{"formula": "CoFeGaSn", "sg": "F-43m", "xc": "ML-DFT-r2SCAN", "λ × ρ_0 [×10⁻¹⁶ Ω m²]": 17.0}
{"formula": "ordered In0.25Ga0.75Ir", "sg": "#123", "xc": "ML-DFT-r2SCAN", "λ × ρ_0 [×10⁻¹⁶ Ω m²]": 15.2}
{"formula": "TaTi3C4", "sg": "#166", "xc": "ML-DFT-r2SCAN", "λ × ρ_0 [×10⁻¹⁶ Ω m²]": 14.6}
{"formula": "La5Ga2Al3Sn", "sg": "P-6m2", "xc": "ML-DFT-r2SCAN", "λ × ρ_0 [×10⁻¹⁶ Ω m²]": 36.9}
{"formula": "CoFeBaP2", "sg": "#119", "xc": "ML-DFT-r2SCAN", "λ × ρ_0 [×10⁻¹⁶ Ω m²]": 24.0}
{"formula": "Ba2CaLaTe4", "sg": "P2/m", "xc": "ML-r²SCAN+rVV10", "λ × ρ_0 [×10⁻¹⁶ Ω m²]": 37.7}
{"formula": "Al2Ag8Ca", "sg": "#12", "xc": "ML-DFT-r2SCAN", "λ × ρ_0 [×10⁻¹⁶ Ω m²]": 15.3}
{"formula": "Rh2Pd2Ga2SmTb", "sg": "#62", "xc": "ML-DFT-r2SCAN", "λ × ρ_0 [×10⁻¹⁶ Ω m²]": 18.0}